Predictions of a model fitted to DFT for possibly hypothetical materials (not simulated directly).

| compound | symmetry | system | theory | remark | result |
|---|---|---|---|---|---|
| tetragonal RbLi₂CuSe₂ | I4/mmm, No. 139 | hydrogen interstitial, in the growth that favours it most | ML-r2SCAN+rVV10 with HSE06 band edges | further charges may be stable | defect formation energy with EF halfway between the VBM and CBM 1.87 eV |
| TiW(100) [bcc (100)]/InS(100) contact | - | - | ML-r2SCAN+rVV10 with HSE06 band edges | this method failed a lab check | Ec − EF at the interface 0.26 eV |
| amorphous Ga–Ge–Si–Te–Se (19 at.% Ga, 20 at.% Ge, 5 at.% Si, 35 at.% Te and 21 at.% Se) | - | - | ML-HSE06 | a learned potential made the glass | predicted bandgap energy with band tails omitted 1.73 eV |
| Hf(0001)/Cs₂O(0001) interface | - | - | ML-r2SCAN+rVV10 | this method failed a lab check | work per unit area to separate the interface into two free surfaces 0.42 J m⁻² |
| Nb₃Te/AlGaAs₂(110) | - | - | ML-r2SCAN | - | energy per unit interface area 0.69 J m⁻² |
| amorphous HfWTaOx (Hf:W:Ta = 57:25:18) | - | - | ML-r2SCAN+rVV10 | a learned potential made the glass | gravimetric density 7.81 g cm⁻³ |
| TiRu on Si(001), with segregated Be | - | - | ML-r2SCAN | - | energy per unit interface area 0.99 J m⁻² |
| trigonal K₇Cd₈Bi₇I₂Cl₄₂ | P3̄1c, No. 163 | - | ML-r2SCAN+rVV10 | - | me* 1.25 m_e |
| orthorhombic Ba₄SiN₄ | C222, No. 21 | - | ML-r2SCAN | - | low-frequency dielectric constant 29.6 |
| Y2RhO3F3 | P1 | - | ML-r2SCAN | - | me* 2.72 m_e |
| amorphous SiYLaOx (Si:Y:La = 37:37:26) | - | - | an ML model of a learned potential | - | specific mass 4.64 g cm⁻³ |
| monoclinic Sr₄Ca₆Cu₃Cl₂O₁₂ | P2₁/c, No. 14 | - | ML-r2SCAN | - | bulk elastic modulus 96 GPa |
| triclinic TlFeTc₂O₈ | P1̄, No. 2 | - | ML-r2SCAN | - | formation energy from the elements -1.50 eV per atom |
| tetragonal CaLaCoN₂ | I4mm, No. 107 | - | ML-r2SCAN | - | predicted band gap Eg 0.10 eV |
| SrYInTe4 | Fmmm | - | ML-r2SCAN+rVV10 | - | hole effective mass mh* 0.52 m_e |
| rhombohedral antimony (Sb) | R3̄m, No. 166 | dilute limit of Mn doping | ML-r2SCAN+rVV10 | - | solution enthalpy referenced to the pure solute element 0.63 eV |
| Cu2CaO4 | P2/m | - | ML-r2SCAN+U | - | formation energy from the elements -1.37 eV per atom |
| Hg4FeTe4Se | Cm | - | ML-HSE06 | - | formation energy from the elements -0.21 eV per atom |
| tetragonal BaCr₂O₄ | P4₂/mbc, No. 135 | - | ML-r2SCAN | - | αV/3 at 300 K 7.5 ppm/°C |
| cubic trichromium silicide (Cr₃Si) | Pm3̄n, No. 223 | (211) slab | ML-r2SCAN | - | H₂O adsorption energy (r2SCAN) -1.01 eV |
| Ag | Fm-3m | dilute Ir solute | ML-r2SCAN | - | solution enthalpy referenced to the pure solute element 1.64 eV |
| monoclinic Dy₂MnTiO₆ | P2₁/c, No. 14 | - | ML-r2SCAN+U | - | me* 4.1 m_e |
| Mg2Cd3TeS4 | I-4m2 | (114) surface, from the bulk band edges | ML-HSE06 | - | ionisation energy 5.66 eV |
| cubic ZnC | Fm3̄m, No. 225 | - | ML-r2SCAN | - | bulk elastic modulus 148 GPa |
| cubic ordered Zn₀.₅Mg₀.₅Nb₃ | Pm3̄, No. 200 | - | ML-r2SCAN | - | Drude plasma frequency 4.02 eV |
| monoclinic Ca₂LaAsO₆ | P2₁/c, No. 14 | (010) slab, from the bulk band edges | ML-r2SCAN | - | ionisation energy 6.18 eV |
| rhombohedral ScHf₃N₅ | R3̄m, No. 166 | - | ML-r2SCAN | - | modulus of rigidity (G) 101 GPa |
| orthorhombic KNaNbWO₆ | Cmme, No. 67 | - | ML-r2SCAN | - | electron-phonon resistivity at 300 K 20.1 micro-ohm cm |
| Bi/Ga₂AsP(001) | - | - | ML-r2SCAN | - | energy per unit interface area 0.71 J m⁻² |
| In₀.₆₂₅Ga₀.₃₇₅As₀.₅₆₂₅P₀.₄₃₇₅/In₀.₂₅Al₀.₃₁₂₅Ga₀.₄₃₇₅As interface on a (001) In₀.₂₅Al₀.₇₅As substrate | - | - | ML-HSE06 with spin–orbit coupling | this method failed a lab check | valence band offset Ev(first layer) − Ev(second layer) 0.03 eV |
| La₂Pd₂O₅(110)/BaI₂(001) interface, lattice match 2 | - | - | ML-r2SCAN+rVV10 with HSE06 band edges | - | valence band offset Ev(film) − Ev(substrate) 0.20 eV |
| monoclinic C₁₀H₁₄Cu₂I₂N₄S₂ | P2₁/c, No. 14 | iodine monovacancy | ML-r2SCAN+rVV10 with HSE06 band edges | further charges may be stable | trap level Et − Ev (0/+1) 2.01 eV |